{"formula": "Hf11NiO24(010) surface", "sg": "P1, triclinic", "xc": "ML-r²SCAN", "ionization potential (IP) [eV]": 6.83}
{"formula": "NaYZr4Ti3N2O13", "sg": "P-1", "xc": "ML-r2SCAN+rVV10", "K0 [GPa]": 123}
{"formula": "MgPPt2Rh", "sg": "P4/nmm, tetragonal", "xc": "ML-r²SCAN", "formation energy [eV/atom]": -0.68}
{"formula": "Os (0001)/ZnO (10-10)", "xc": "ML-r2SCAN+rVV10", "remark": "this method failed a lab check", "work per unit area to separate the interface into two free surfaces [J/m2]": 2.04}